Machine-learning estimates for real and hypothetical materials (not calculations):

RbLi2Cu3P2 in R-3m, rhombohedral; ML-r2SCAN+rVV10; mean electron effective mass: 0.29 m_e
ordered KBiTe0.5Se1.5 in Pca21, orthorhombic; ML-r2SCAN+rVV10; shear modulus: 17.1 GPa
amorphous Si10Ge3Ga6Te81; ML-r2SCAN+D3 (remark: a learned potential made the glass); formation energy: 0.02 eV/atom
Sc2O3 in R-3c, rhombohedral, hydrogen at an interstitial site (H_i), in the growth regime where the defect forms most readily; ML-r2SCAN with HSE06 band edges (remark: further charges may be stable); formation energy with Fermi level in mid gap: 1.13 eV
TaNbSi in Pnma; ML-r2SCAN; formation energy: -0.68 eV/atom
NaIn6AgSeS9 in P21/c, monoclinic; ML-r2SCAN, without spin-orbit coupling, over all directions; mean electron effective mass: 0.178 m_e
ScAlN2(110) [wurtzite (10-10)] on top of LaRhO3(001); ML-r2SCAN+rVV10 with HSE06 band edges; valence offset (film less substrate): 0.04 eV
Bi3Ga5Te12 in P1, triclinic; ML-r2SCAN (remark: without LO-TO splitting); highest zone-center phonon frequency: 227 cm-1
Si31.6Y3.2Ta1.1O50.6N13.5 glass; ML-r2SCAN (remark: a learned potential made the glass); formation energy: -2.52 eV/atom
amorphous As39In8Se27S26; ML-r2SCAN+rVV10 (remark: a learned potential made the glass); density: 4.18 g/cm³
SiGe (Ge fraction 0.875)/AlAsSb (Sb fraction 0.375) heterostructure on a (001) In0.5625Al0.4375P substrate; ML-HSE06 + spin-orbit coupling (remark: this method failed a lab check); hole barrier from the first layer into the second: 0.52 eV
BaSm2Po4 in Pnma, orthorhombic; ML-r2SCAN+rVV10; hole mass: 0.44 m_e
SrMn2AsP in I4mm, tetragonal, neutral manganese vacancy defect (VMn), Mn-rich limit; ML-r2SCAN+rVV10; formation energy: 1.55 eV
KLi6Co2SbO9 in R-3m, rhombohedral; ML-QSGW; predicted band gap: 6.42 eV
SrNi4O8 in R-3m, Sr migration by the vacancy mechanism, charge: 2, path: the easiest; ML-r2SCAN+U on a learned potential's paths; migration barrier: 0.91 eV
(112)-oriented MnNi3 surface in P-4m2, tetragonal; ML-r2SCAN; work function: 4.72 eV
PrHfSbO6 in P312, trigonal; ML-HSE06 (remark: 4f levels left out); predicted band gap: 5.24 eV
HgW18S35 in P3m1; ML-r2SCAN; shear modulus: 26.4 GPa
HoPO4 in I41/amd, tetragonal; ML-HSE06 (remark: 4f levels left out); predicted band gap: 8.15 eV
InP(100) covered by LuRh2(110), fit 3; ML-r2SCAN+rVV10 with HSE06 band edges (remark: this method failed a lab check); electron barrier: 0.51 eV
PbSiTe2 in R3m, Mn on Si's site, in the growth that favours it most; ML-r2SCAN+rVV10 with HSE06 band edges (remark: further charges may be stable); formation energy with Fermi level in mid gap: -0.24 eV
Cs2LiAmBr6 in Fm-3m, cubic; ML-r2SCAN+rVV10; hole mass: 3.6 m_e
La(111) on Al2O3(01−12) (corundum structure); ML-r2SCAN+rVV10 with HSE06 band edges; electron barrier: 3.12 eV
Y in P63/mmc, hexagonal, dilute Pd impurity; ML-r2SCAN; heat of solution from its element: -0.86 eV